{"formula": "amorphous Al54Sb35La11 oxide", "xc": "ML-r2SCAN", "remark": "a learned potential made the glass", "energy of formation [eV/atom]": -2.70}